crystal  space group  system  method  remark  ionization energy [eV]
Hf4WC2N10  Cmc21  (130) surface, from the bulk band edges  ML-HSE06  -  5.8
(010)-oriented triclinic Ba6Cd2Te3SO4 surface  No. 1  from the bulk band edges  ML-HSE06  -  4.2
ZnNiF6  R-3m  (11-20) surface, from the bulk band edges  ML-HSE06  -  11.3
(118)-oriented tetragonal CuY3P2Te2 surface  No. 115  from the bulk band edges  ML-HSE06  -  4.6
Al2SnS  I-42d  (101) surface, from the bulk band edges  ML-r²SCAN+rVV10  -  5.0
(010)-oriented monoclinic LaDy3S6 surface  No. 11  from the bulk band edges  ML-r²SCAN+rVV10  4f levels left out  6.0
(103)-oriented tetragonal FeHfN2 surface  No. 141  from the bulk band edges  ML-r²SCAN  -  3.7
(100)-oriented orthorhombic NaLiGe4O9 surface  No. 29  from the bulk band edges  ML-HSE06  -  8.6
(110)-oriented monoclinic Rb2CdNp3O12 surface  No. 15  from the bulk band edges  ML-r²SCAN  -  5.8
(001)-oriented tetragonal Ba2CaWO6 surface  No. 87  from the bulk band edges  ML-HSE06  -  5.4
(310)-oriented monoclinic Sn2GeF8 surface  No. 12  from the bulk band edges  ML-HSE06  -  7.8
(10-11)-oriented rhombohedral SrZrN2 surface  No. 166  from the bulk band edges  ML-HSE06  -  2.5